# Learned estimates of DFT results for real and hypothetical materials

Within ML-r²SCAN, amorphous (Pb₀.₉₂Zn₀.₀₈)O (remark: a learned potential made the glass) is found to have an ε_s of 18.9.
Within ML-r²SCAN, amorphous Zr₂₆.₇La₉.₉O₅₃.₉N₉.₅ (remark: a learned potential made the glass) is found to have an ε_s of 25.8.
amorphous antimony-tellurium-sulfur (28 at.% Sb, 19 at.% Te and 53 at.% S) was studied in ML-r²SCAN (remark: a learned potential made the glass), where its ε_s equals 23.9.
amorphous Si₁₅.₄W₁₁.₁B₆.₂O₅₄.₄N₁₂.₈ was studied in ML-r²SCAN (remark: a learned potential made the glass), where its ε_s equals 6.71.
Within ML-r²SCAN, amorphous (Al₀.₈₂La₀.₁₈)₂O₃ (remark: a learned potential made the glass) is found to have an ε_s of 11.7.
Within ML-r²SCAN, amorphous Si56Ni38Hf6 oxide (remark: a learned potential made the glass) is found to have an ε_s of 6.48.
Within ML-r²SCAN, amorphous gallium-tellurium (37 at.% Ga and 63 at.% Te) (remark: a learned potential made the glass) is found to have an ε_s of 17.0.
amorphous Ti-Al-Ge-O (cation ratio Ti:Al:Ge = 73:24:3) was studied in ML-r²SCAN (remark: a learned potential made the glass), where its ε_s equals 23.0.
amorphous germanium-arsenic-selenium (15 at.% Ge, 8 at.% As and 77 at.% Se) was studied in ML-r²SCAN (remark: a learned potential made the glass), where its ε_s equals 8.3.
amorphous gallium-tellurium-selenium (14 at.% Ga, 54 at.% Te and 32 at.% Se) was studied in ML-r²SCAN (remark: a learned potential made the glass), where its ε_s equals 26.6.
amorphous Al-Zr-Lu-O (cation ratio Al:Zr:Lu = 55:36:9) was studied in ML-r²SCAN (remark: a learned potential made the glass), where its ε_s equals 14.4.
Within ML-r²SCAN, amorphous Lu-La-Si-O (cation ratio Lu:La:Si = 46:44:10) (remark: a learned potential made the glass) is found to have an ε_s of 18.9.
Within ML-r²SCAN, amorphous germanium-tellurium-sulfur (37 at.% Ge, 27 at.% Te and 36 at.% S) (remark: a learned potential made the glass) is found to have an ε_s of 14.1.
Within ML-r²SCAN, amorphous Ca-K-O (cation ratio Ca:K = 54:46) (remark: a learned potential made the glass) is found to have an ε_s of 11.7.
Within ML-r²SCAN, amorphous Al-Ba-Hf-O (cation ratio Al:Ba:Hf = 40:33:27) (remark: a learned potential made the glass) is found to have an ε_s of 12.6.
amorphous As33Pb34S33 was studied in ML-r²SCAN (remark: a learned potential made the glass), where its ε_s equals 24.5.